Please note that all values here are machine-learned estimates of the indicated method's results, not actual calculations or measurements. Some random noise has been added.

The short answer is that the ML-predicted DFT (r2SCAN) relaxed work of separation (cost per unit area of detaching the film, with the impurity on the more favourable face) for Pt (001) on RuO2 (101) (rutile type) with a sheet density of 8.2e14 S atoms per cm² where the two meet (remark: not checked against measurements) is 0.00 J/m^2.
Checked the ML-predicted DFT (r2SCAN) best-site segregation energy (interface minus semiconductor interior) for one Ta atom in an interstitial position at the junction of NbB (relaxed from COD 1511254) and Si (100) (remark: an idealized interface) and got about -3.2 eV.
[ML-predicted hybrid DFT (HSE06)] The stepwise interstitial binding energy for the defect in diamond cubic silicon (Fd-3m) made by adding an extra Nb atom between lattice sites to the dopant-decorated vacancy P4V (remark: all defects neutral) is about 1.3 eV.
ML-predicted hybrid DFT (HSE06) puts the binding energy of the complex (neutral defects, energy cost of separating the pair) for substitutional nitrogen on the oxygen site paired with sodium in an interstitial position in tetragonal tin monoxide at 0.9 eV.
[ML-predicted hybrid DFT (HSE06)] The vacancy-dopant cluster binding energy (amount by which the neutral cluster lies below all its isolated neutral parts) for a dopant-vacancy complex of composition Be2BV in Ge is 1.52 eV.
Entry for the TiN (001)/ThO2 (110) (fluorite type) junction incorporating O at 1/4 monolayer coverage (remark: not checked against measurements): ML-predicted DFT (r2SCAN) interfacial work of separation (both surfaces relaxed, impurity retained by the one that binds it more strongly) = 0.90 J/m^2.
System: Sn (100) in contact with NbC (001) (rock salt type) across an interface containing O impurities at 8.2e14 cm⁻² (remark: this method has passed no lab check, and failed one on pairs that react); functional: ML-predicted r²SCAN+rVV10; relaxed separation energy per unit area: about 1.1 J/m^2.
Entry for a pair of adjacent defects in MoTe2 monolayer comprising La at a site normally held by Te and a vacancy on the Mo sublattice (remark: all defects neutral): ML-predicted hybrid DFT (HSE06) defect-defect binding energy = 2.3 eV.
The ML-predicted r²SCAN+rVV10 functional places the separation energy per unit area (after relaxation, impurity kept on the side that minimizes the energy) for Rh (001) in contact with ScPO4 (100) (zircon type) across an interface containing 7.0e14 N atoms per square centimetre (remark: this method failed a lab check: a work of adhesion's change between two substrates) at 0.61 J/m^2.
Result for the VGe2 (CrSi2 type)/Si (100) heterointerface hosting the Cu interstitial (remark: an idealized interface), ML-predicted DFT (r2SCAN) level, solute segregation energy (energy with the dopant at its preferred interface site less that with it in the semiconductor): about -1.1 eV.
The complex binding energy (neutral pair from neutral constituents, energy released on pairing) obtained with ML-predicted hybrid DFT (HSE06) for a Bi_Te-Ca_Zn pair in zinc telluride is about 0.05 eV.
Method: ML-predicted DFT (r2SCAN); property: segregation energy (dopant energy at the best interface site minus that inside the semiconductor); structure: Zn substituting for Si at the interface that Si (100) forms with Li (remark: an idealized interface); value: -2.44 eV.
Question: For a substitutional sodium impurity next to the niobium interstitial in α-Ge, what is the binding energy of the complex (neutral defects, energy released on pairing) in ML-predicted hybrid DFT (HSE06)? Answer: 3.0 eV.
In the ML-predicted r²SCAN+rVV10 description of Hf (0001) bonded to Mo-ended Mo3Si (110) (A15 type) with 3.0 atoms of O per square nanometre in between (remark: this method has passed no lab check, and failed one on pairs that react), the relaxed separation work (lower of the values for leaving the impurity on the film or on the substrate) is about 3.63 J/m^2.
The ML-predicted DFT (r2SCAN) data give the bulk-to-interface segregation energy for Na at an interstitial site at an interface site in the Pt (fcc)/Si (110) stack (remark: an idealized interface) as about -2.5 eV.
Density functional theory with ML-predicted hybrid DFT (HSE06) puts the complex binding energy (neutral defects, positive = bound) for a substitutional Hf atom adjacent to a substitutional Sn atom in diamond-cubic Ge (Fd3̄m, #227) at 0.2 eV.
Question: For the Al–Nb complex (Al$_\text{i}$–Nb$_\text{i}$) in zinc-blende gallium monoarsenide (F$\bar{4}$3m, #216), what is the complex binding energy for neutral defects (positive if bound) in ML-predicted hybrid DFT (HSE06)? Answer: about 0.91 eV.
